Estimates, from a fitted model

# ML-estimated shear modulus [GPa]; ML-estimated energy of formation [eV/at.]
Hf0.88Zr0.12Si2: 100 -0.63